Machine-learning estimates, not calculations

- cubic YPo (100)/tetragonal MnIr (101): ML-predicted r²SCAN+rVV10 work of separation 2.5 J/m²
- P63/mmc Os(0001) on Pnma BaI2(101): ML-predicted r²SCAN+rVV10 (remark: this method failed a lab check: work of separation) work of separation 0.7 J/m²
- Im-3m Cr(100) on Fm-3m Al(111): ML-predicted r²SCAN+rVV10 work of separation 3.2 J/m²
- hexagonal TiB2 (10-11)/hexagonal WN (0001): ML-predicted r²SCAN+rVV10 work of separation 5.3 J/m²
- Pnnm FeP2(010) on Pmn21 Cu2CdSiS4(010): ML-predicted r²SCAN+rVV10 work of separation 0.8 J/m²
- tetragonal Ir3Si (001)/orthorhombic Pt3Ge2 (101): ML-predicted r²SCAN+rVV10 work of separation 3.4 J/m²
- bcc V (100)/cubic Xe (110): ML-predicted r²SCAN+rVV10 (remark: this method failed a lab check: work of separation) work of separation 0.2 J/m²
- P-3m1 Pr2O2Se(01-11) on Cmcm AgCuS(010): ML-predicted r²SCAN+rVV10 work of separation 0.7 J/m²